Crystal; Space group; Case; Method; Surface energy γ [J/m²]
Li12MgZn12Te4Ge16; I-43m; (100) surface; ML-r2SCAN meta-GGA; 0.63
Sc₆Rh₅In (011) surface; Immm; -; ML-r2SCAN meta-GGA; 1.57
Sr₂Ca₃LaCu₂Zn₄Si₆ (132) surface; C2/m; -; ML-r2SCAN meta-GGA; 1.01
Y₅Hf₃Zn₆N₂ (111) surface; P-1; -; ML-r2SCAN meta-GGA; 1.44
ScNpMoO₆ (110) surface; P4₂nm; -; ML-r2SCAN meta-GGA; 0.92
Cs2(SH)Cl; P4/nmm; (001) surface; ML-r²SCAN+rVV10; 0.19
CaMnTiN₃ (11-1) surface; C2/c; -; ML-r2SCAN meta-GGA; 1.31
Ta₄ZnC₁₁ (114) surface; P4/mmm; -; ML-r2SCAN meta-GGA; 0.90